Machine-learning estimates, not calculations

| crystal | symmetry | system | functional | remark | result |
|---|---|---|---|---|---|
| CaF2 | Fm-3m | Ag on Ca's site next to O on F's site | ML-HSE06 | - | E_bind (positive if bound) for Fermi energy at the conduction band edge -0.17 eV |
| ordered Si₀.₅Ge₀.₅ | F4̄3m | interstitial Sn (Snᵢ) diffusion, ordered zinc-blende, singly positive | estimated HSE06 | - | migration barrier 1.46 eV |
| AlN | - | Fe-Se pair (Feᵢ–Se_N) | ML-predicted HSE06 | - | E_bind (positive if bound) for Fermi energy at the valence band edge -1.4 eV |
| GaN | - | S-Cl pair (S_N–Cl_N) | ML-estimated HSE06 | shallow levels aren't counted | (3+/+) charge transition level above the VBM 2.62 eV |